A fitted model's guesses for materials that may not exist

ML-r2SCAN+rVV10 predicts that the point defect Va_{C}⁰ in C6H6Au2N4Sn in #2 (C-rich) has a formation energy E_f of 0.80 eV.